Surrogate-model predictions

| Compound | System | Functional | Charge-conserving binding energy for O_Ti(0) + C_i(+4) → O_Ti–C_i(+4) [eV] |
|---|---|---|---|
| anatase TiO2 | O_Ti-C_i complex | surrogate HSE06 | 1.97 |